Surrogate-model predictions

Q: What does ML-HSE06 give for the first-neighbour pair formed by one Li atom in an interstitial position and the K interstitial in monoclinic HfO2?
A: The binding energy of the +2 complex is -0.08 eV.

Task: estimate the surrogate HSE06 result for Sc on Ga's site next to interstitial N in wurtzite GaN (P63mc).
Answer: pair binding energy for a Fermi level at the valence band's top 0.26 eV

Q: What does surrogate HSE06 give for a nearest-neighbor pair of a V_B vacancy and chlorine substituting for nitrogen in cubic BN?
A: The binding energy (positive if they attract) (Cl_N(+2) + v_B(0) → Cl_N–v_B(+2)) is 3.02 eV.

Q: What does surrogate HSE06 give for Ca on Al's site next to interstitial Fe in alpha-Al2O3?
A: The association energy for Ca_Al(-1) + Fe_i(+2) → Ca_Al–Fe_i(+1) is 1.21 eV.

Task: estimate the ML-predicted HSE06 result for a complex of fluorine substituting for oxygen and an extra, interstitial lithium atom in rutile SnO2.
Answer: neutral binding energy -0.34 eV

Task: estimate the ML-HSE06 result for a nearest-neighbor pair of Mo replacing a Ga atom and Be in place of one Ga atom in β-Ga2O3.
Answer: neutral binding energy 2.5 eV

Task: estimate the ML-predicted HSE06 result for Ca on Al's site next to Nb on Al's site in wurtzite AlN.
Answer: binding energy (positive if they attract) (between neutral defects) 3.57 eV

Task: estimate the surrogate HSE06 result for Sb on Hf's site next to Ti on Hf's site in HfZrO4 (Pc) (an ordered alloy).
Answer: binding energy (positive if they attract) (Fermi level at the conduction band's bottom) -0.07 eV

Task: estimate the surrogate HSE06 result for a single Ag atom replacing Si and one Ga atom in place of a host Si atom on neighbouring sites in low quartz (SiO2).
Answer: binding energy in the neutral charge state 1.27 eV

Task: estimate the ML-predicted HSE06 result for one Li atom in place of a host In atom and the In vacancy on neighbouring sites in zinc-blende InP.
Answer: fixed-charge binding energy for Li_In(-1) + v_In(0) → Li_In–v_In(-1) 0.9 eV

Task: estimate the estimated HSE06 result for the Al_C-Sb_C complex in diamond (C).
Answer: binding energy of the complex formed via Al_C(+1) + Sb_C(+1) → Al_C–Sb_C(+2) 1.94 eV

Q: What does estimated HSE06 give for B replacing a La atom next to Sn on the La site in hexagonal La2O3?
A: The binding energy (positive if they attract) (Fermi level at the conduction band's bottom) is 0.15 eV.

Task: estimate the ML-predicted HSE06 result for the La_Sc-V_O complex in bixbyite Sc2O3.
Answer: binding energy (positive if they attract) (La_Sc(0) + v_O(0) → La_Sc–v_O(0)) 0.31 eV

Task: estimate the ML-HSE06 result for the first-neighbour pair formed by Al occupying one Ga site and one F atom in place of a host As atom in zinc-blende GaAs (F-43m).
Answer: binding energy for E_F pinned at the conduction band's bottom 0.61 eV

Task: estimate the ML-HSE06 result for Hf on Zn's site next to Sr on Zn's site in crystalline InGaZnO4, with Ga and Zn ordered in rows.
Answer: E_B (neutral) 0.16 eV

Q: What does ML-predicted HSE06 give for interstitial Fe next to interstitial K in diamond cubic Si?
A: The binding energy (positive if they attract) (Fe_i(+1) + K_i(+1) → Fe_i–K_i(+2)) is -0.2 eV.

Task: estimate the surrogate HSE06 result for a titanium atom occupying a zirconium lattice site neighboring a vanadium interstitial in m-ZrO$_{2}$.
Answer: binding energy E$_{b}$ (Ti$_{\mathrm{Zr}}^{-}$ + vanadium$_{\mathrm{i}}^{-}$ → (Ti$_{\mathrm{Zr}}$–vanadium$_{\mathrm{i}}$)$^{2-}$, energy released on pairing) 0.42 eV

Q: What does ML-predicted HSE06 give for substitutional Cd on the Zn sublattice next to a Li atom at an interstitial site in wurtzite ZnO (P63mc)?
A: The stabilization energy of the pair in Cd_Zn(0) + Li_i(+1) → Cd_Zn–Li_i(+1) is 0.11 eV.

Task: estimate the estimated HSE06 result for N on O's site next to interstitial Na in rhombohedral LaAlO3 (R-3c).
Answer: pair binding energy (N_O(-1) + Na_i(+1) → N_O–Na_i(0)) 0.35 eV

Q: What does ML-estimated HSE06 give for Zr substituting for C paired with a F atom at an interstitial site in 4H-SiC (P63mc)?
A: The energy lowering upon pairing, Zr_C(+1) + F_i(-1) → Zr_C–F_i(0) is 1.61 eV.

Q: What does ML-estimated HSE06 give for the Be_i defect next to the K interstitial in SiGe, ordered as zinc blende (the real alloy is random)?
A: The binding energy (positive if they attract) (Be_i(0) + K_i(+1) → Be_i–K_i(+1)) is 0.35 eV.

Task: estimate the estimated HSE06 result for Ca on Ti's site next to interstitial Mn in rutile TiO2 (P42/mnm).
Answer: binding energy (positive if they attract) (Ca_Ti(0) + Mn_i(+4) → Ca_Ti–Mn_i(+4)) 0.33 eV

Task: estimate the ML-estimated HSE06 result for the F_N-Be_i pair in Si2N2O (Cmc21).
Answer: binding energy (positive if they attract) (F_N(-2) + Be_i(0) → F_N–Be_i(-2)) 1.45 eV

Q: What does ML-predicted HSE06 give for Mo on Ge's site next to a vacancy of O in quartz-type GeO2?
A: The charge-neutral pair binding energy is 0.56 eV.